Estimates for ideal, clean interfaces

Calculations on cubic LaS(100) on tetragonal TiAl₃(001) with surrogate r²SCAN+rVV10 yield a separation work of 1.6 J/m^2.

With surrogate r²SCAN+rVV10, we obtain for body-centered cubic Mo(110) on t-HfO₂(100) (remark: this method failed a lab check: work of separation) a separation work of 2 J/m^2.

With surrogate r²SCAN+rVV10, we obtain for face-centered cubic Pt(111) on cubic Ag₂O(100) (remark: this method failed a lab check: work of separation) a separation work of 2.5 J/m^2.

With surrogate r²SCAN+rVV10, we obtain for fcc Cu(111) on CsCl-type YbPd(110) a separation work of 2.6 J/m^2.

With surrogate r²SCAN+rVV10, we obtain for MgCu2-type HfMo₂(100) on cubic LaRu₂(100) a separation work of 5.5 J/m^2.

Calculations on rhombohedral RbTbS₂(10-14) on matlockite-type BaHCl(101) with surrogate r²SCAN+rVV10 yield a separation work of 0.6 J/m^2.

Calculations on tetragonal TaP(103) on cubic Rb₂S(110) with surrogate r²SCAN+rVV10 (remark: this method failed a lab check: work of separation) yield a separation work of 0.7 J/m^2.

With surrogate r²SCAN+rVV10, we obtain for cubic LaCd(111) on tetragonal NbPd₃(112) a separation work of 2.7 J/m^2.

Calculations on hexagonal YSi₂(10-11) on body-centered cubic Nb(110) with surrogate r²SCAN+rVV10 yield a separation work of 3.4 J/m^2.

With surrogate r²SCAN+rVV10, we obtain for rutile-type RuO₂(100) on β-Ta₂N(10-10) a separation work of 4.1 J/m^2.

Calculations on hexagonal TiSe(10-10) on cubic ScAl₃(110) with surrogate r²SCAN+rVV10 yield a separation work of 1.3 J/m^2.

Calculations on body-centered cubic Na(110) on full-Heusler Co₂FeGa(100) with surrogate r²SCAN+rVV10 yield a separation work of 1.6 J/m^2.

With surrogate r²SCAN+rVV10, we obtain for a Bi(0001) coating on TiAl-terminated antiperovskite-structured Ti₃AlN(001) (remark: this method has passed no lab check, and failed one on pairs that react) an ideal work of separation (W_sep) of 1.1 J/m^2.

With surrogate r²SCAN+rVV10, we obtain for Fd-3m ZnGa2O4(110) on Pnma SrSnO3(001) a separation work of 2.7 J/m^2.

Calculations on trigonal Sb₂Te(0001) on orthorhombic PtGe(101) with surrogate r²SCAN+rVV10 yield a separation work of 1.2 J/m^2.

With surrogate r²SCAN+rVV10, we obtain for Pnma Pt2Ge3(100) on P63mc BeO(10-10) (remark: this method failed a lab check: work of separation) a separation work of 0.8 J/m^2.

Calculations on tetragonal Ti₃Ge(110) on cubic GeTe(110) with surrogate r²SCAN+rVV10 (remark: this method failed a lab check: work of separation) yield a separation work of 1.8 J/m^2.

With surrogate r²SCAN+rVV10, we obtain for hexagonal Cr₂AlC(10-10) on tetragonal CuInSe₂(101) (remark: this method failed a lab check: work of separation) a separation work of 1.3 J/m^2.

Calculations on hexagonal Mo₂GaC(0001) on orthorhombic TiGe₂(111) with surrogate r²SCAN+rVV10 yield a separation work of 3.8 J/m^2.

With surrogate r²SCAN+rVV10, we obtain for tetragonal Hf₃Te₂(001) on delafossite PtCoO₂(01-12) a separation work of 0.6 J/m^2.

Calculations on cubic PbSe(100) on tetragonal BAsO₄(100) with surrogate r²SCAN+rVV10 yield a separation work of 0.3 J/m^2.

Calculations on hexagonal Zr(0001) on tetragonal Zr₃Te(100) with surrogate r²SCAN+rVV10 yield a separation work of 2.9 J/m^2.

Calculations on Pca21 HfO2(100) on I-42m NiSi3P4(100) with surrogate r²SCAN+rVV10 yield a separation work of 1.2 J/m^2.

With surrogate r²SCAN+rVV10, we obtain for orthorhombic YSi(001) on tetragonal Ba₂ZnN₂(001) (remark: this method failed a lab check: work of separation) a separation work of 1.3 J/m^2.

With surrogate r²SCAN+rVV10, we obtain for cubic Si(100) on rhombohedral CdCN₂(11-20) a separation work of 1.6 J/m^2.

Calculations on tetragonal Y₂BiO₂(001) on rhombohedral RbLaO₂(10-14) with surrogate r²SCAN+rVV10 (remark: this method failed a lab check: work of separation) yield a separation work of 0.9 J/m^2.

With surrogate r²SCAN+rVV10, we obtain for rhombohedral PdCoO₂(0001) on tetragonal Ta₅Si₃(110) a separation work of 5.9 J/m^2.

With surrogate r²SCAN+rVV10, we obtain for cubic Laves phase NdMg₂(111) on orthorhombic AlGaN₂(010) [wurtzite (10-10)] (remark: this method failed a lab check: work of separation) a separation work of 2.7 J/m^2.

Calculations on hexagonal NiAs(10-11) on orthorhombic CaSO₄(001) with surrogate r²SCAN+rVV10 (remark: this method failed a lab check: work of separation) yield a separation work of 0.5 J/m^2.

Calculations on cubic YB₁₂(110) on rhombohedral RbDyO₂(10-14) with surrogate r²SCAN+rVV10 (remark: this method failed a lab check: work of separation) yield a separation work of 1.4 J/m^2.

With surrogate r²SCAN+rVV10, we obtain for P-3m1 CaZn2P2(10-11) on I4/mmm La2O2Te(102) a separation work of 0.7 J/m^2.

Calculations on β-Ta₂N(0001) on monoclinic Pd₇Se₂(100) with surrogate r²SCAN+rVV10 yield a separation work of 4.5 J/m^2.